Machine-learning estimates for real and hypothetical materials (not simulated directly):

When Va_Zn× in ErZn [Pm-3m, No. 221] (Zn-rich chemical potentials) is calculated with ML-r2SCAN, the ΔEf is 1.44 eV.

We ran ML-r2SCANh on a neutral N vacancy in Ca4BiN4 [P-1] (N-rich) and found that its ΔEf is 0.03 eV.

We ran ML-r2SCAN on Va_Ag× in ScAg [Pm-3m, No. 221] (Ag-rich chemical potentials) and found that its ΔEf is 1.39 eV.

When Va_La× in La₃Ag₄Zn₂ [C2/m, No. 12] (La-rich chemical potentials) is calculated with ML-r2SCAN, the ΔEf is 2.57 eV.

When Va_O× in Cs₂RuO₃ [Cmcm, No. 63] (O-rich chemical potentials) is calculated with ML-r2SCAN, the ΔEf is 3.49 eV.

When a neutral O vacancy in NaAgRh2O5 [C2/m] (O-rich) is calculated with ML-PBEsol, the ΔEf is 2.20 eV.

We ran ML-r2SCAN on Va_N× in ScTa₅Ti₃N₉ [Cm, No. 8] (N-rich chemical potentials) and found that its ΔEf is 2.08 eV.

We ran ML-r2SCAN+rVV10 on Va_Mg× in zincblende magnesium oxide (Mg-rich chemical potentials) and found that its ΔEf is 9.59 eV.